ZrTa3N3 (Cm), (31-1) surface plane
functional: ML-r2SCAN
surface energy: 1.99 J/m²

Cu2Au (I4/mcm), (111) surface plane
functional: ML-r2SCAN
surface energy: 1.30 J/m²